{"compound": "Hf₆OBr₂", "space_group": "P-31m", "system": "neutral vacancy on the Br sublattice, Br-rich", "method": "ML-DFT-r2SCAN", "formation energy E_f [eV]": 2.8}
{"compound": "CeRhZn₂(130)", "space_group": "Cmcm", "method": "ML-DFT-r2SCAN", "surface formation energy [J/m²]": 1.2}